Calculated results with some random noise added

1. wurtzite BeO in P63mc, Li on Be's site next to a vacancy of Be: approximate hybrid DFT (HSE06) (remark: Li_Be–v_Be(+1) can rearrange into a lower defect; Li_Be–v_Be can rearrange into a lower defect) pairing energy (energy cost of separating the pair) for Li(Be)⁰ + V(Be)¹⁺ -> (Li(Be)–V(Be))¹⁺ 0.45 eV
2. monoclinic zirconia, Hf–Ti defect pair (Hf(Zr)–Ti(Zr)): approximate hybrid DFT (HSE06) pairing energy (energy cost of separating the pair) for neutral pair from neutral constituents -0.29 eV
3. gallium nitride (GaN), B–Be defect pair (B(Ga)–Be(Ga)): approximate hybrid DFT (HSE06) pairing energy (energy cost of separating the pair) for B(Ga)⁰ + Be(Ga)⁰ -> (B(Ga)–Be(Ga))⁰ 0.43 eV
4. zinc-blende SiGe, B–P defect pair (B(Si)–P(Ge)), chemically ordered alloy: approximate hybrid DFT (HSE06) (remark: B_Si–P_Ge(0) can rearrange into a lower defect; B_Si(-1) can rearrange into a lower defect) pairing energy (energy cost of separating the pair) for B(Si)¹⁻ + P(Ge)¹⁺ -> (B(Si)–P(Ge))⁰ 0.86 eV
5. c-boron nitride, Be–Be defect pair (Be(B)–Be(B)): approximate hybrid DFT (HSE06) pairing energy (energy cost of separating the pair) for Be(B)¹⁻ + Be(B)¹⁻ -> (Be(B)–Be(B))²⁻ -0.71 eV
6. magnesium oxide (MgO), Sc–vacancy defect pair (Sc(Mg)–V(Mg)): approximate hybrid DFT (HSE06) pairing energy (energy cost of separating the pair) for Sc(Mg)¹⁺ + V(Mg)¹⁻ -> (Sc(Mg)–V(Mg))⁰ 0.65 eV
7. gallium arsenide (GaAs), As–Te defect pair (As(Ga)–Te(As)): approximate hybrid DFT (HSE06) pairing energy (energy cost of separating the pair) for n-type limit, EF = Ec 0.58 eV
8. 4H-silicon carbide, B–vacancy defect pair (B(C)–V(Si)): approximate hybrid DFT (HSE06) (remark: B_C–v_Si(0) can rearrange into a lower defect; B_C–v_Si can rearrange into a lower defect; v_Si can rearrange into a lower defect) pairing energy (energy cost of separating the pair) for neutral pair from neutral constituents 2.18 eV
9. monoclinic hafnium oxide in P2₁/c, no. 14, Ba–F defect pair (Ba(Hf)–F(O)): approximate hybrid DFT (HSE06) (remark: the host may rearrange around Ba_Hf(0)) pairing energy (energy cost of separating the pair) for neutral pair from neutral constituents 4.5 eV
10. alpha-quartz silica, P–F defect pair (P(Si)–Fᵢ): approximate hybrid DFT (HSE06) (remark: F_i(+1) can rearrange into a lower defect; F_i can rearrange into a lower defect) pairing energy (energy cost of separating the pair) for p-type limit, EF = Ev -0.91 eV
11. cubic diamond (carbon), Mg–H defect pair (Mg(C)–Hᵢ): approximate hybrid DFT (HSE06) pairing energy (energy cost of separating the pair) for Mg(C)⁰ + Hᵢ¹⁺ -> (Mg(C)–Hᵢ)¹⁺ 3.18 eV
12. bixbyite indium oxide in Ia-3, no. 206, F–Mo defect pair (F(O)–Mo(In)): approximate hybrid DFT (HSE06) pairing energy (energy cost of separating the pair) for F(O)¹⁺ + Mo(In)³⁺ -> (F(O)–Mo(In))⁴⁺ -0.97 eV
13. diamond cubic Si in Fd-3m, Pt on Si's site next to interstitial Si: approximate hybrid DFT (HSE06) (remark: Pt_Si–Si_i(0) has rearranged away from the named sites) pairing energy (energy cost of separating the pair) for n-type limit, EF = Ec 3.68 eV
14. beta-Si3N4 in P63/m, P on Si's site next to a vacancy of Si: approximate hybrid DFT (HSE06) (remark: the host may rearrange around P_Si–v_Si(+1); P_Si–v_Si can rearrange into a lower defect; v_Si can rearrange into a lower defect) pairing energy (energy cost of separating the pair) for p-type limit, EF = Ev 0.61 eV
15. hexagonal lanthanum oxide, Al–Y defect pair (Al(La)–Y(La)): approximate hybrid DFT (HSE06) (remark: a level of Y_La(-1) may be missing) pairing energy (energy cost of separating the pair) for n-type limit, EF = Ec -0.16 eV
16. sinoite (disilicon dinitride oxide), B–C defect pair (B(Si)–C(N)): approximate hybrid DFT (HSE06) (remark: B_Si–C_N can rearrange into a lower defect) pairing energy (energy cost of separating the pair) for B(Si)¹⁻ + C(N)¹⁻ -> (B(Si)–C(N))²⁻ -0.73 eV